Neural-network predictions for known or invented materials:

zirconium zinc silicide ZrZn4Si2 (space group P42/mnm) | ML-DFT-HSE06 | estimated band gap E_g 0.00 eV
CaBa3GeN4 (space group P21/c) | ML-DFT-r2SCAN | bulk elastic modulus 67 GPa